Surrogate-model predictions

zinc-blende InP, 1NN complex of substitutional Al on the In site with an extra O atom between lattice sites by ML-HSE06 -> association energy for Al_In(0) + O_i(0) → Al_In–O_i(0) 0.4 eV
InGaZnO4 [P2/m], Se_O substitutional defect adjacent to the B-on-In substitution, an ordered alloy by ML-predicted HSE06 -> fixed-charge binding energy for B_In(0) + Se_O(+2) → B_In–Se_O(+2) 1.55 eV